Estimated by a model fitted to DFT

cubic PdCu$_3$ (100)/cubic NiSi$_2$ (110) junction | surrogate r2SCAN+rVV10 | work of separation: 3.19 J/m²
cubic Na (110)/cubic YAg (100) junction | surrogate r2SCAN+rVV10 | work of separation: 1.25 J/m²
Mo (110)/C40-type TaSi$_2$ (0001) interface | surrogate r2SCAN+rVV10 (remark: this method has passed no lab check, and failed one on pairs that react) | work of separation: 4.88 J/m²
hexagonal VB$_2$ (10$\bar{1}$1)/orthorhombic ZrPtGe (001) junction | surrogate r2SCAN+rVV10 | work of separation: 3.02 J/m²
TiN(001) on Ta2O5(111) (B-type pentoxide structure) | surrogate r2SCAN+rVV10 (remark: this method failed a lab check: a work of adhesion's change between two substrates) | work of separation: 1.1 J/m²
W (100) [Im$\bar{3}$m]/hexagonal CdS (11$\bar{2}$0) junction | surrogate r2SCAN+rVV10 (remark: this method failed a lab check: work of separation) | work of separation: 2.52 J/m²
Fm-3m Cu(111) on Pm-3m NdZn(111) | surrogate r2SCAN+rVV10 | work of separation: 2.56 J/m²
P4/nmm TmOI(001) on C2/c V2Se9(110) | surrogate r2SCAN+rVV10 | work of separation: 0.15 J/m²